Machine-learning estimates, not calculations

Formula	Space group	Case	Theory	Remark	Result
InGaZnO4	P2/m, No. 10	Ti–Ca defect pair (Ti_In–Ca_Ga), an ordered alloy	surrogate HSE06 hybrid DFT	shallow levels aren't counted	E(+/0) - E_VBM 0.29 eV
beta-Si3N4	-	Si–P defect pair (Si_N–P_N)	ML-estimated HSE06 hybrid DFT	-	binding energy of the complex ((P_N-Si_N) (q = -1) from P_N (q = 0) + Si_N (q = -1), > 0 is attractive) 0.36 eV